Values estimated by a neural network for materials that may not exist (not simulated directly).

According to ML-DFT (r2SCAN), Nb4GaSnC2 in Ama2 has a shear modulus of 97 GPa.

According to ML-DFT (r2SCAN), MgRu2O6 in P321 has a shear modulus of 114 GPa.

At the ML-r2SCAN+rVV10 level, AlVS4 in P2/m shows a shear modulus of 24.8 GPa.

At the ML-DFT-PBEsol level, KY3Zr2Se9 in P21/m shows a shear modulus of 15.8 GPa.

At the ML-r2SCAN+rVV10 level, BaCu2P2Se3S3 in P-1 shows a shear modulus of 15.7 GPa.

At the ML-DFT (r2SCAN) level, Y3Bi5O12 in I-43m shows a shear modulus of 41.3 GPa.

According to ML-DFT (r2SCAN), Mo2Rh3Os2Ir5 in Pm has a shear modulus of 208 GPa.

According to ML-r2SCAN+rVV10, Pb2HgO2IBr in Cm has a shear modulus of 14.6 GPa.

According to ML-DFT (r2SCAN), Ga4Cr3 in P6/mmm has a shear modulus of 62 GPa.

According to ML-r2SCAN+U, Li2Ru3(BO3)3 in P1 has a shear modulus of 57 GPa.

At the ML-DFT (r2SCAN) level, CaPrCu2Si2S7 in I-42m shows a shear modulus of 25.7 GPa.

At the ML-r2SCAN+rVV10 level, Sr3Sc2Ni3W4N13 in I-4 shows a shear modulus of 44.5 GPa.

At the ML-DFT (r2SCAN) level, Pr2HoSi2 in P4/mbm shows a shear modulus of 50 GPa.

At the ML-DFT (r2SCAN) level, Zr2Ga2Sn2PbSe7 in I-42d shows a shear modulus of 23.3 GPa.

According to ML-DFT-PBEsol, BaSr8Ca4 in I4/m has a shear modulus of 6.1 GPa.

At the ML-DFT (r2SCAN) level, Zr4AlSbC2 in P-6m2 shows a shear modulus of 84 GPa.